Estimated by a model fitted to DFT

| compound | method | remark | separation work [J m⁻²] |
|---|---|---|---|
| Fd-3m TiW(110) [bcc (110)] on F-43m YNiSb(110) | estimated r2SCAN+rVV10 | this method failed a lab check: work of separation | 3.43 |
| Pa-3 PdAs₂(110)/Fd-3m Mg₂GeO₄(110) interface | estimated r2SCAN+rVV10 | this method failed a lab check: work of separation | 1.46 |